Estimates for ideal, clean interfaces

* Pm-3m LaSn3(111) on Pm-3m TiTc(111): ML-r2SCAN+rVV10 W_sep 3.02 J m-2